Approximate values: calculated results with some random noise added.

With exchange and correlation described by approximate DFT-r2SCAN, the transition level ε(0/2-) measured from the VBM for the Ti(Zr)-O(i) complex in monoclinic ZrO2 (P2_1/c, monoclinic) is about 1.65 eV.
For the E_b for Mg(Hf)′′ + Si(Hf)× → (Mg(Hf)–Si(Hf))′′ (positive = bound) of Mg on Hf's site next to Si on Hf's site in HfZrO4 (Pc, an ordered alloy), approximate DFT-HSE06 yields 0.51 eV.
The approximate DFT-HSE06 value of the transition level ε(2+/+) measured from the VBM for the Sr(Hf)-Zr(Hf) complex in ferroelectric orthorhombic HfO2 (remark: the host may rearrange around Sr_Hf–Zr_Hf(+2); the host may rearrange around Sr_Hf–Zr_Hf(+1)) is 0.24 eV.
For bismuth substituted for arsenic or phosphorus at the interface between In0.5Ga0.5As and the InP(001) substrate (at a coverage of 1.43 × 10¹⁴ atoms cm⁻²), the approximate DFT-r2SCAN energy change on moving the impurity from the main interface site to the As site in the first atomic layer of In0.5Ga0.5As is 0.0 eV.
Within approximate r2SCAN+rVV10 with HSE06 band edges, the valence band offset of Bi2Te3 with respect to BiOBr for a bilayer with BiOBr on top of Bi2Te3 (remark: this method failed a lab check: barrier for holes) comes to 2.41 eV.
Based on approximate DFT-r2SCAN, the ΔE_m for 3D migration for B migration by the interstitial mechanism in Ir (Fm-3m, fcc) is estimated at 2.1 eV.
In the case of the Te(As)-V(As) complex in CuAu-I ordered InGaAs2 (P-4m2, tetragonal, ordered alloy structure), the metastable transition level ε(+/0) measured down from the CBM from approximate DFT-HSE06 is 0.1 eV.
Within approximate HSE06 + SOC, the valence band offset of In0.5Al0.5As0.875Sb0.125 with respect to AlSb for In0.5Al0.5As0.875Sb0.125/AlSb, (001) orientation, at the in-plane lattice constant of GaSb comes to about -0.01 eV.
Method: approximate DFT-HSE06; property: E_b for neutral pair from neutral constituents (positive = bound); structure: the C(S)-Nb(Mo) complex in 2H-MoS2; value: about -0.46 eV.
In this work, the E_b for neutral pair from neutral constituents (positive = bound) for Y on La's site next to interstitial O in hexagonal La2O3 (P-3m1) at the approximate DFT-HSE06 level is -0.05 eV.
Our approximate r2SCAN+rVV10 with HSE06 band edges estimate of the Φ_Bn for orthorhombic InGaN2(100) [wurtzite (11-20)] with a hexagonal MoN(10-10) overlayer (remark: this method failed a lab check: a barrier's change between two metals on one substrate) is about -0.53 eV.
Modelling a bilayer with HfSe2 on top of HfSeS (remark: this method failed a lab check: barrier for holes) with approximate r2SCAN+rVV10 with HSE06 band edges, one finds that the valence band offset of HfSeS with respect to HfSe2 is about -0.42 eV.
Here the Φ_Bp for tetragonal TeO2(101) with a monoclinic MoTe2(001) overlayer (remark: this method failed a lab check: a barrier's change between two metals on one substrate) is given by approximate r2SCAN+rVV10 with HSE06 band edges as 1.88 eV.
